Rough figures, taken from calculations and perturbed at random.

Approximate HSE06 predicts the metastable transition level below conduction band (-2/-3) for Hf-site Ta complexed with O-site F in monoclinic ordered Hf$_{0.5}$Zr$_{0.5}$O$_{2}$ (Pc, chemically ordered alloy) to be 0.07 eV.
Question: For O-site N complexed with La-site Ge in A-La$_{2}$O$_{3}$ (remark: the host may rearrange around Ge_La–N_O(-2)), what is the metastable transition level below conduction band (-1/-2) in approximate HSE06? Answer: about 1.65 eV.
System: the H interstitial complexed with a missing O atom in m-ZrO$_{2}$; functional: approximate HSE06; metastable transition level below conduction band (+3/+2): about 1.32 eV.
Turning to O-site N complexed with Hf-site Al in monoclinic ordered Hf$_{0.5}$Zr$_{0.5}$O$_{2}$ (Pc, chemically ordered alloy) (remark: Al_Hf–N_O(+4) has rearranged away from the named sites), the approximate HSE06 metastable transition level below conduction band (+5/+4) amounts to about 5.2 eV.
Within the approximate HSE06 approximation, the metastable transition level below conduction band (-2/-3) for Si-site Mg complexed with Si-site C in β-Si$_{3}$N$_{4}$ (P6$_{3}$/m) takes the value about 0.72 eV.
